Estimated by a model fitted to DFT

formula  space group  case  functional  result
polar orthorhombic HfO2  -  nearest-neighbor pair of yttrium in place of one hafnium atom and phosphorus at a hafnium site  ML-HSE06  binding energy (attraction positive) for P_Hf(-1) + Y_Hf(-1) → P_Hf–Y_Hf(-2) 0.1 eV
HfZrO4  Pc  gallium in place of one hafnium atom next to an extra, interstitial cobalt atom, an ordered alloy  ML-predicted HSE06  binding energy (positive if they attract) (Fermi level at the conduction band's bottom) 0.28 eV
wurtzite AlN  -  nearest-neighbor pair of In substituting for Al and C in place of one N atom  estimated HSE06  binding energy (positive if they attract) (C_N(+5) + In_Al(0) → C_N–In_Al(+5)) 0.85 eV
zinc-blende GaAs  -  Si substituting for As in the first coordination shell of the O_i defect  surrogate HSE06  pair binding energy (Si_As(-1) + O_i(0) → Si_As–O_i(-1)) 0.37 eV